SrCuZn11 [C2/m] | ML-r2SCAN meta-GGA | Drude plasma frequency: 5.9 eV
Pd6InRe [P4/mmm] | ML-r2SCAN meta-GGA | Drude plasma frequency: 3.3 eV